Surrogate-model predictions

Compound  Method  Remark  Work of separation [J/m²]
InSb (100) (F-43m)/KZnF3 (100) (Pm-3m)  surrogate r2SCAN+rVV10  -  0.6
Ru (10-10) (P63/mmc)/SrZnO2 (100) (Pnma)  surrogate r2SCAN+rVV10  this method failed a lab check: work of separation  1.6
La (100) (Fm-3m)/Fe3O4 (100) (Fd-3m)  surrogate r2SCAN+rVV10  -  2.9
Ta (100) (Im-3m)/Te (10-10) (P3121)  surrogate r2SCAN+rVV10  this method failed a lab check: work of separation  3.7
Hf3Te2 (001) (I4/mmm)/BAs (110) (F-43m)  surrogate r2SCAN+rVV10  this method failed a lab check: work of separation  0.3
P4132 Mo3Al2C(100) on P6/mmm VB2(10-12)  surrogate r2SCAN+rVV10  -  4.9
NbP (103) (I41md)/NbPd3 (001) (I4/mmm)  surrogate r2SCAN+rVV10  -  3.9
HfSi2 (001) (Cmcm)/Ge (100) (Fd-3m)  surrogate r2SCAN+rVV10  this method failed a lab check: work of separation  1.6
Au (100) (Fm-3m)/LaSeF (10-14) (P63/mmc)  surrogate r2SCAN+rVV10  this method failed a lab check: work of separation  1.1
YB2 (10-11) (P6/mmm)/Ni3N (0001) (P6322)  surrogate r2SCAN+rVV10  -  3.8
HoTe (100) (Fm-3m)/ScN (100) (Fm-3m)  surrogate r2SCAN+rVV10  this method failed a lab check: work of separation  1
I-42m Cu2HgGeS4(110) on Pna21 CdP2(110)  surrogate r2SCAN+rVV10  -  0.6
P63/mmc Pt2Si3(0001) on Cmcm TiSi2(021)  surrogate r2SCAN+rVV10  -  2.6
Cmcm TiSi2(021) on Fm-3m Co(110)  surrogate r2SCAN+rVV10  -  4.2
Ni3Se2 (11-20) (R32)/PbS (100) (Fm-3m)  surrogate r2SCAN+rVV10  this method failed a lab check: work of separation  1.8
P63/mmc Ti2InN(0001) on Fm-3m Co(100)  surrogate r2SCAN+rVV10  -  5.3
TiGa3 (112) (I4/mmm)/PrMg (110) (Pm-3m)  surrogate r2SCAN+rVV10  -  2.3
NaH (100) (Fm-3m)/ZnGeP2 (100) (I-42d)  surrogate r2SCAN+rVV10  -  0.3
Ti3Al (10-10) (P63/mmc)/RbLaS2 (10-14) (R-3m)  surrogate r2SCAN+rVV10  this method failed a lab check: work of separation  1.6
R-3c Ti2O3(01-12) on Pm-3m PrHg(110)  surrogate r2SCAN+rVV10  -  1.5
I4/mmm TiGa3(112) on Pbcn BiVO4(010)  surrogate r2SCAN+rVV10  this method failed a lab check: work of separation  1.3
YGa2 (10-11) (P6/mmm)/PdGe (101) (Pnma)  surrogate r2SCAN+rVV10  -  2.2
P6/mmm LaCu2(10-11) on Im-3m Ta(100)  surrogate r2SCAN+rVV10  -  2.9
Cmce CoGe2(201) on Cmc21 Cs2S3(010)  surrogate r2SCAN+rVV10  this method failed a lab check: work of separation  0.4